Output of a DFT surrogate for known or invented materials (not calculations)

- SrSb₃ (#12): ML-r²SCAN+rVV10 vibrational free energy at 200 K -21.0 meV/atom
- TaNbO₅ (#14): ML-r2SCAN meta-GGA vibrational free energy at 200 K 58.9 meV/atom
- Sr₂RuO₂Se₂ (#12): ML-r2SCAN meta-GGA vibrational free energy at 200 K 19.4 meV/atom
- Zn₁₂Te₃Se₈S (#9): ML-r2SCAN meta-GGA vibrational free energy at 200 K 0.4 meV/atom
- SbMnGaSe₃ (#8): ML-r2SCAN meta-GGA vibrational free energy at 200 K -5.9 meV/atom
- CaMnSe₂ (#8): ML-r2SCAN meta-GGA vibrational free energy at 200 K -2.2 meV/atom
- Ce2Cu2Cd (Cmmm): ML-r2SCAN meta-GGA vibrational free energy at 200 K -19.9 meV/atom
- Y₂VSi (#225): ML-r2SCAN meta-GGA vibrational free energy at 200 K 6.2 meV/atom
- YSm2O4Cl (P4/mmm): ML-r2SCAN meta-GGA vibrational free energy at 200 K 35.5 meV/atom
- Mg₂GeO₄ (#55): ML-r2SCAN meta-GGA vibrational free energy at 200 K 71.7 meV/atom
- Ba₃HfV₂O₉ (#5): ML-r²SCAN+U vibrational free energy at 200 K 45.0 meV/atom
- Rb₃Sc(AlO₃)₂ (#14): ML-r2SCAN meta-GGA vibrational free energy at 200 K 47.3 meV/atom
- CaCd₃O₄ (#31): ML-r2SCAN meta-GGA vibrational free energy at 200 K 30.1 meV/atom
- Ag₃MnF₇ (#8): ML-r2SCAN meta-GGA vibrational free energy at 200 K 15.0 meV/atom
- LuGa₂AlO₆ (#15): ML-r2SCAN meta-GGA vibrational free energy at 200 K 64.4 meV/atom
- SrY2Ti2Pd4Se16 (P21/m): ML-r²SCAN+rVV10 vibrational free energy at 200 K -0.6 meV/atom
- RaCoTeO₆ (#5): ML-r²SCAN+U vibrational free energy at 200 K 57.3 meV/atom
- Ta₃Al₂Pb₆S₂O₁₂ (#1): ML-r²SCAN+rVV10 vibrational free energy at 200 K 36.1 meV/atom
- Ba₂BiPtO₆ (#225): ML-r2SCAN meta-GGA vibrational free energy at 200 K 26.8 meV/atom
- NaBaAgH₄ (#156): ML-r2SCAN meta-GGA vibrational free energy at 200 K 76.6 meV/atom
- Na₂CeSe₃ (#12): ML-r2SCAN meta-GGA vibrational free energy at 200 K -6.6 meV/atom
- La₃Ga₆TcRu₁₂ (#156): ML-r2SCAN meta-GGA vibrational free energy at 200 K 3.0 meV/atom
- La₃MoO₇ (#19): ML-r²SCAN+U vibrational free energy at 200 K 41.2 meV/atom
- Sr₂RuO₄ (#142): ML-r2SCAN meta-GGA vibrational free energy at 200 K 38.8 meV/atom